Surrogate-model predictions

NbC (100) on top of CoGa₃ (001) by surrogate r2SCAN+rVV10 -> work of separation 2.21 J/m²
HfTe₃ (001) on top of RbCl (110) by surrogate r2SCAN+rVV10 (remark: this method failed a lab check: work of separation) -> work of separation 0.24 J/m²